Calculated results with some random noise added

Calculations on an extra F atom between lattice sites with Ti on the Hf sublattice as its nearest neighbour in monoclinic HfO2 [P21/c] with approximate HSE06 (remark: the host may rearrange around Ti_Hf–F_i(0); Ti_Hf–F_i can rearrange into a lower defect; F_i(+1) can rearrange into a lower defect; F_i can rearrange into a lower defect) yield a binding energy for E_F pinned at the host's own trapped hole's level of -0.2 eV.
Calculations on the Hf-on-Al substitution and substitutional Zn on the Al site side by side in sapphire (Al2O3) with approximate HSE06 (remark: Hf_Al–Zn_Al(-2) is lower with its parts further apart) yield a ε(-1/-2) referenced to the valence band edge of 7.42 eV.